To the reader: each result here is what a machine-learned model estimates the named functional would give, not a calculation or measurement. Some random noise has been added.

The table lists the ML-predicted HSE06 binding energy of the complex (positive if bound) for neutral defects for the P$_{O}$–Mo$_{Zn}$ complex in B4 zinc(II) oxide as 3.2 eV.
Going by ML-predicted r2SCAN, the segregation energy (dopant energy at the best interface site minus that inside the semiconductor) for an interface between TaAl3 (relaxed from COD 4312726) and Si(001) containing boron on a host lattice site (remark: an idealized interface) should be about -0.7 eV.
For the binding energy (positive if they attract) (between neutral defects) for the complex formed by a gold interstitial and a missing beryllium atom in wurtzite BeO, the ML-predicted HSE06 value is about 8.1 eV.
The ML-predicted r2SCAN interface segregation energy for boron substituting for Si at the interface of SiGe(001) with an overlayer of a-Nb0.9Ti0.1O2.45 (remark: an idealized interface; a learned potential made the glass) is -0.11 eV.
The value we adopt for the ML-predicted HSE06 binding energy (positive if they attract) (between neutral defects) of In_Y–Va_O in cubic yttria (Ia-3, No. 206) is about 0.79 eV.
